Estimates for ideal, clean interfaces

Within ML-estimated r²SCAN+rVV10, a Ni3N(0001)/Te2O5(001) junction (remark: this method failed a lab check: work of separation) is found to have a work of separation of 1.54 J/m².

a Pd(100)/AgYTe2(100) junction was studied in ML-estimated r²SCAN+rVV10 (remark: this method failed a lab check: work of separation), where its work of separation equals 2.36 J/m².

Within ML-estimated r²SCAN+rVV10, a Hf3Ge(100)/KBr(100) junction (remark: this method failed a lab check: work of separation) is found to have a work of separation of 0.67 J/m².

Within ML-estimated r²SCAN+rVV10, a TbMg(100)/Ti5Si3(0001) junction is found to have a work of separation of 2.75 J/m².

Within ML-estimated r²SCAN+rVV10, an Ag2F(01-11)/SnS2(0001) junction (remark: this method failed a lab check: work of separation) is found to have a work of separation of 0.75 J/m².

Within ML-estimated r²SCAN+rVV10, P63/m Ti3Se4(10-10) on C2/m NbSb2(10-1) is found to have a work of separation of 1.36 J/m².

a LiPd(0001)/In(110) junction was studied in ML-estimated r²SCAN+rVV10, where its work of separation equals 2.28 J/m².

Within ML-estimated r²SCAN+rVV10, a LaMg(100)/PtGeSe(010) junction (remark: this method failed a lab check: work of separation) is found to have a work of separation of 2.2 J/m².

Within ML-estimated r²SCAN+rVV10, a Zr5Te4(110)/K2PdCl4(111) junction (remark: this method failed a lab check: work of separation) is found to have a work of separation of 0.99 J/m².

a CaHCl(001)/MgGeP2(001) junction was studied in ML-estimated r²SCAN+rVV10, where its work of separation equals 0.25 J/m².

Within ML-estimated r²SCAN+rVV10, Ca(001) on Ta-ended TaB2(0001) (aluminium diboride structure) (remark: this method has passed no lab check, and failed one on pairs that react) is found to have a work of separation of 2.06 J/m².

Within ML-estimated r²SCAN+rVV10, a Nb5Ge3(110)/TbN(100) junction (remark: this method failed a lab check: work of separation) is found to have a work of separation of 2.75 J/m².